Estimates, from a fitted model

Columns: ML-estimated modulus of compression [GPa]; ML-estimated formation enthalpy [eV per atom]
intermetallic Zn0.12Au0.88 160, -0.05
aluminum gallium niobium telluride Al0.3773Ga0.1617Nb3Te4 70, -0.54
Cs4SnBr6 11, -1.73
intermetallic Zn2Ni0.25Ir0.75 140, -0.28
intermetallic YbOs 130, -0.20
P12Os4Au 190, -0.48
intermetallic Ba3Ag0.3Au1.7 24, -0.56
strontium cobalt oxide Sr2Co9O14 170, -1.62
Zn2Sr4Si3N8 120, -1.13
manganese silver selenide MnAgSe3 49, -0.39
lithium erbium hydride Li2ErH5 49, -0.53
Co3K2H6Se3O16 38, -1.20
R-3c GaH3 10, 0.18
neodymium dioxide 160, -3.24
PH4As4O6I 19, -0.96
manganese nickel sulfide Mn0.9Ni0.1S 65, -0.94